Machine-learning estimates, not calculations

surrogate HSE06 gives the Si_Zn-V_Se pair in zinc-blende ZnSe (remark: shallow levels aren't counted) a +4/+2 level relative to the VBM of 0.45 eV.